| crystal | functional | remark | W_sep [J/m2] |
|---|---|---|---|
| SrVO3 (110) covered by Na (110) | ML-r2SCAN+rVV10 | this method failed a lab check | 1.00 |
| N-terminated MoN (11−20) covered by K (110) | ML-r2SCAN+rVV10 | this method failed a lab check | 0.98 |
| Pd(001) on GeO2(100) (rutile structure) | ML-r2SCAN+rVV10 | this method failed a lab check | 0.81 |
| TaSi2 (0001) covered by V (110) | ML-r2SCAN+rVV10 | this method failed a lab check | 5.22 |
| GaN (11−20) covered by V (110) | ML-r2SCAN+rVV10 | this method failed a lab check | 3.55 |
| NaCl (110) covered by Ca (001) | ML-r2SCAN+rVV10 | this method failed a lab check | 0.44 |
| Sc(0001) on Zr-ended SrZrO3(101) (orthorhombic perovskite structure) | ML-r2SCAN+rVV10 | this method failed a lab check | 2.03 |
| C49-structured TiSi2 (111) covered by Ni (001) | ML-r2SCAN+rVV10 | this method failed a lab check | 4.26 |
| Al3Sc(111) on ZrO2(101) (tetragonal zirconia structure) | ML-r2SCAN+rVV10 | this method failed a lab check | 1.21 |
| Mo2C (101) covered by Ni (111) | ML-r2SCAN+rVV10 | this method failed a lab check | 4.09 |
| anatase-structured TiO2 (001) covered by Na (110) | ML-r2SCAN+rVV10 | this method failed a lab check | 1.29 |
| Ni2B (101) covered by Au (111) | ML-r2SCAN+rVV10 | this method failed a lab check | 2.99 |
| Ta-terminated tungsten carbide-structured TaN (10−12) covered by Pt (111) | ML-r2SCAN+rVV10 | this method failed a lab check | 5.33 |
| TaC (001) covered by Pt3Sn (111) | ML-r2SCAN+rVV10 | this method failed a lab check | 2.55 |
| Pd2Si (0001) covered by Ca (111) | ML-r2SCAN+rVV10 | this method failed a lab check | 2.47 |
| Nb-terminated Nb2AlC (0001) covered by CuAu (101) | ML-r2SCAN+rVV10 | this method failed a lab check | 4.12 |
| KCl (001) covered by CuZn (110) | ML-r2SCAN+rVV10 | this method failed a lab check | 0.29 |
| Cr(110) on CuAlO2(01−12) (delafossite structure) | ML-r2SCAN+rVV10 | this method failed a lab check | 2.05 |
| WB (110) covered by Cd (0001) | ML-r2SCAN+rVV10 | this method failed a lab check | 1.62 |
| BaF2 (111) covered by Pb (111) | ML-r2SCAN+rVV10 | this method failed a lab check | 0.29 |
| CuAu(101) on WB(110) (α-MoB structure) | ML-r2SCAN+rVV10 | this method failed a lab check | 2.78 |
| YAlO3 (001) covered by Ni (111) | ML-r2SCAN+rVV10 | this method failed a lab check | 1.63 |
| YPO4 (100) covered by Sc (0001) | ML-r2SCAN+rVV10 | this method failed a lab check | 1.34 |
| YAlO3 (001) covered by Ru (0001) | ML-r2SCAN+rVV10 | this method failed a lab check | 1.72 |
| Ti(0001) on YF3(001) (β-YF3 structure) | ML-r2SCAN+rVV10 | this method failed a lab check | 1.39 |
| Ti2N (110) covered by Pb (111) | ML-r2SCAN+rVV10 | this method failed a lab check | 2.24 |
| HfN (001) covered by CuPd (110) | ML-r2SCAN+rVV10 | this method failed a lab check | 3.37 |
| HfC (001) covered by Tl (0001) | ML-r2SCAN+rVV10 | this method failed a lab check | 1.13 |
| Ta-terminated Ta2AlC (0001) covered by Sb (0001) | ML-r2SCAN+rVV10 | this method failed a lab check | 2.11 |
| Ta2Si (112) covered by Cu (001) | ML-r2SCAN+rVV10 | this method failed a lab check | 3.68 |
| C49-structured TiSi2 (111) covered by Sb (0001) | ML-r2SCAN+rVV10 | this method failed a lab check | 0.66 |